Estimates for ideal, clean interfaces

According to ML-predicted r2SCAN+rVV10, cubic LaCd(100) on orthorhombic Y3TaO7(010) (remark: this method failed a lab check: work of separation) has a W_sep of 1.41 J m⁻².

At the ML-predicted r2SCAN+rVV10 level, Fm-3m Rh(100) on Fm-3m NaBr(100) (remark: this method failed a lab check: work of separation) shows a W_sep of 0.65 J m⁻².

At the ML-predicted r2SCAN+rVV10 level, cubic YbIn(100) on tetragonal Ba2CaWO6(001) (remark: this method failed a lab check: work of separation) shows a W_sep of 1.66 J m⁻².

According to ML-predicted r2SCAN+rVV10, P4/mbm V3B2(201) on Cmc21 BaMgF4(010) (remark: this method failed a lab check: work of separation) has a W_sep of 0.8 J m⁻².

According to ML-predicted r2SCAN+rVV10, a Nb(110)/Na2O(110) stack (remark: this method failed a lab check: a work of adhesion's change between two substrates) has a W_sep of 1.7 J m⁻².

According to ML-predicted r2SCAN+rVV10, orthorhombic YGe3(010) on orthorhombic GaO2H(100) (remark: this method failed a lab check: work of separation) has a W_sep of 1.17 J m⁻².

According to ML-predicted r2SCAN+rVV10, tetragonal Ba2Nb5O9(001) on cubic Ir3Ge7(100) has a W_sep of 1.42 J m⁻².

At the ML-predicted r2SCAN+rVV10 level, Fm-3m SrF2(111) on Fm-3m Rb2S(111) shows a W_sep of 0.18 J m⁻².

At the ML-predicted r2SCAN+rVV10 level, tetragonal TiAlN2(001) [rock salt (100)] on tetragonal BaCu2O2(001) (remark: this method failed a lab check: work of separation) shows a W_sep of 1.86 J m⁻².

According to ML-predicted r2SCAN+rVV10, cubic TiRu(110) on cubic Au(110) has a W_sep of 3.37 J m⁻².

At the ML-predicted r2SCAN+rVV10 level, cubic BAs(110) on cubic ZnS(110) shows a W_sep of 0.63 J m⁻².

At the ML-predicted r2SCAN+rVV10 level, cubic DyH2(110) on hexagonal YSi2(11-20) shows a W_sep of 1.25 J m⁻².